Every entry in this file is a machine-learned estimate of what the listed functional would return, not a calculated or measured result. Some random noise has been added.

Note that the surrogate r2SCAN segregation energy (final minus initial energy as the dopant leaves the semiconductor interior for the best interface site) for VRh3 on Ge(001) with an extra Na atom between lattice sites at the interface (remark: an idealized interface) is -1.8 eV.
For one Cu atom in an interstitial position where HfN meets Si(001) (remark: an idealized interface), surrogate r2SCAN gives the interfacial segregation energy as -1.3 eV.
Turning to As substituting for Ge in the interfacial region of YC2/Ge(111) (remark: an idealized interface), the surrogate r2SCAN bulk-to-interface segregation energy amounts to -1.5 eV.
We consider Cu at an interstitial site at the SiGe(001) face beneath a layer of a-Al0.9Mg0.1O1.45 (remark: an idealized interface; a learned potential made the glass), for which the surrogate r2SCAN segregation energy (dopant energy at the best interface site minus that inside the semiconductor) is -1.1 eV.
When the NbIr/Si(110) interface with an interstitial C atom (remark: an idealized interface) is treated with surrogate r2SCAN, the segregation energy (final minus initial energy as the dopant leaves the semiconductor interior for the best interface site) is -3.4 eV.
Q: What is the surrogate r2SCAN interface segregation energy (referenced to the dopant inside the semiconductor, negative if the best interface site attracts it) for a-Sc0.9Al0.1O1.5 on Si(001) with a substitutional Al atom at the interface (remark: an idealized interface; a learned potential made the glass)? A: -1.0 eV.
When a substitutional Bi atom at the boundary between SiGe(001) and a film of Nb3Au (relaxed from COD 1510254) (remark: an idealized interface) is treated with surrogate r2SCAN, the segregation energy (negative when the best interface site is more stable than a site inside the semiconductor) is about -1.3 eV.
Here the solute segregation energy (energy with the dopant at its preferred interface site less that with it in the semiconductor) for an extra Mn atom between lattice sites at an interface site in the Pd3Sn/SiGe(001) stack (remark: an idealized interface) is given by surrogate r2SCAN as -1.7 eV.
As for the W_i defect at the junction of Ti (hcp) and Si(110) (remark: an idealized interface), the segregation energy per atom (most stable interface position minus a position inside the semiconductor) with surrogate r2SCAN comes out at -2.9 eV.
This section concerns a substitutional Zn atom at the plane of contact between Cr3Ga and Si(110) (remark: an idealized interface), whose solute segregation energy (energy with the dopant at its preferred interface site less that with it in the semiconductor) in surrogate r2SCAN is about -1.57 eV.
For the vanadium interstitial at the boundary between Si(001) and a film of Pb (remark: an idealized interface), the dopant segregation energy at the surrogate r2SCAN level of theory is about -0.8 eV.
The value we adopt for the surrogate r2SCAN segregation energy per atom (most stable interface position minus a position inside the semiconductor) of the N_Si substitutional defect at the interface that Si(001) forms with a-Ta0.9Nb0.1O2.5 (remark: an idealized interface; a learned potential made the glass) is -2.9 eV.
When an interface between Hf2Au (relaxed from COD 1510176) and Si(110) containing a single As atom replacing Si (remark: an idealized interface) is treated with surrogate r2SCAN, the interfacial dopant segregation energy is -1.2 eV.
For B at an interstitial site located at the Ge(001)/ScNi2Ga (relaxed from COD 1523490) boundary (remark: an idealized interface), surrogate r2SCAN gives the dopant segregation energy as -2.6 eV.
Surrogate r2SCAN predicts the best-site segregation energy (interface minus semiconductor interior) for an interstitial Ag atom at the boundary between Si(001) and a film of a-Al2Mg2O5 (remark: an idealized interface; a learned potential made the glass) to be about -1.33 eV.
This section concerns Te at a site normally held by Si in the interfacial region of TiB (relaxed from COD 9008946)/Si(110) (remark: an idealized interface), whose interface segregation energy (referenced to the dopant inside the semiconductor, negative if the best interface site attracts it) in surrogate r2SCAN is about -1.8 eV.
For a single S interstitial placed at the a-CaO-on-Si(001) interface (remark: an idealized interface; a learned potential made the glass), surrogate r2SCAN gives the interface segregation energy (referenced to the dopant inside the semiconductor, negative if the best interface site attracts it) as -1.99 eV.
As for the Sc_i defect at the Ge(001) face beneath a layer of a-Lu2O3 (remark: an idealized interface; a learned potential made the glass), the dopant segregation energy with surrogate r2SCAN comes out at -4.1 eV.
